compound & space group & theory & intrinsic resistivity at 300 K [μΩ cm] \\
\hline
Au$_3$NbTe$_4$ & C2/m, No. 12 & ML-r2SCAN & 111 \\
Ti$_3$SiC & Cmcm, No. 63 & ML-PBEsol & 25.1 \\
YZr$_4$C$_4$ & I4/m, No. 87 & ML-PBEsol & 25.9 \\
WPt$_3$ & P2/m, No. 10 & ML-r2SCAN & 20.5 \\
EuZn$_{13}$ & Fm$\bar{3}$c, No. 226 & ML-PBEsol & 19.9 \\
HfScTiB$_6$ & P6/mmm, No. 191 & ML-r2SCAN & 7.1 \\
Ta$_2$Te & P4/nmm, No. 129 & ML-r2SCAN & 203 \\
Nb$_{24}$V$_4$ZnW$_3$ & P321, No. 150 & ML-PBEsol & 73 \\
U$_5$SnSbAs$_5$ & Cm, No. 8 & ML-r2SCAN & 106 \\
TiSc$_3$ & I4/mmm, No. 139 & ML-PBEsol+SOC & 104 \\
Hf$_3$CuIn$_2$C$_2$ & P3m1, No. 156 & ML-r2SCAN & 17.7 \\
AsTe$_5$ & P$\bar{3}$m1, No. 164 & ML-r2SCAN & 39.1 \\
NiIr$_2$Te$_4$ & Fd$\bar{3}$m, No. 227 & ML-r2SCAN & 76 \\
Ni3Pt4Sn & I4/mmm & ML-r2SCAN & 17.7 \\
CaPbSnGeTe$_4$ & Pmmm, No. 47 & ML-PBEsol+SOC & 63 \\
CsSc$_2$O$_3$ & Cmmm, No. 65 & ML-r2SCAN & 34.4 \\